Output of a DFT surrogate for possibly hypothetical materials (not calculations).

With ML-r²SCAN, we obtain for orthorhombic Au₈Rh₅YZn₃Zr₄ [Cmmm] a ΔEf of -0.65 eV per atom.
With ML-r²SCAN, we obtain for orthorhombic Cu₇Ti₃ [C222] a ΔEf of -0.08 eV per atom.
Calculations on monoclinic Hg₇MgTe₁₆TiZr₄ [Pm] with ML-r²SCAN yield a ΔEf of -0.60 eV per atom.
With ML-r²SCAN, we obtain for Ca2LaNaCu2O6 [P4/mmm] a ΔEf of -2.29 eV per atom.
With ML-DFT-LDA, we obtain for hexagonal B₂GaLaNi₈ [P6/mmm] a ΔEf of -0.43 eV per atom.
With ML-r²SCAN, we obtain for rhombohedral Au₂₂Cu₁₄Sn₃ [R3̄m] a ΔEf of -0.02 eV per atom.
With ML-r2SCAN+rVV10, we obtain for monoclinic Bi₁₀Cl₁₀Pb₃SnSr₁₆ [C2/m] a ΔEf of -1.68 eV per atom.
Calculations on BaHgHf2O6 [I-42m] with ML-r²SCAN yield a ΔEf of -2.94 eV per atom.